## KCoMn₂O₆ (space group P3̄1m), (0001)-oriented surface, from the bulk band edges
ML-HSE06 results
ionisation energy: 4.60 eV

## Na₂ZrMo₃O₁₂ (space group C2/c), (1 1 0)-oriented surface, from the bulk band edges
ML-r2SCAN results
ionisation energy: 8.50 eV

## KAl₅Ti₂O₁₂ (space group Pbam), (0 1 0)-oriented surface, from the bulk band edges
ML-HSE06 results
ionisation energy: 6.31 eV

## LiMg2AlS4 (space group I-42m), (101) surface, from the bulk band edges
ML-HSE06 results
ionisation energy: 6.97 eV

## Sc₃IrO₆ (space group P3̄m1), (101̄2)-oriented surface, from the bulk band edges
ML-HSE06 results
ionisation energy: 5.29 eV

## Nd₄NbAl₃O₁₃ (space group I4₁/amd), (1 1 0)-oriented surface, from the bulk band edges
ML-HSE06 results
remark: 4f levels left out
ionisation energy: 6.86 eV

## Mn(OH)F (space group Pnma), (100) surface, from the bulk band edges
ML-r2SCAN+U+rVV10 results
ionisation energy: 5.16 eV

## HgVO3 (space group P-1), (01-1) surface, from the bulk band edges
ML-HSE06 results
ionisation energy: 7.75 eV

## NaRhSeS (space group R3m), (10-14) surface, from the bulk band edges
ML-r2SCAN+rVV10 results
ionisation energy: 4.66 eV

## 1:2 ordered perovskite Ba₃MgNb₂O₉, (011̄2)-oriented surface, from the bulk band edges
ML-r2SCAN results
ionisation energy: 5.72 eV

## BaZn₂N₂ (space group I4₁/amd), (1 1 4)-oriented surface, from the bulk band edges
ML-HSE06 results
ionisation energy: 3.76 eV

## C₁₁H₁₃ClN₂O₅S (space group P1̄), (0 1 0)-oriented surface, from the bulk band edges
ML-r2SCAN+rVV10 results
ionisation energy: 5.82 eV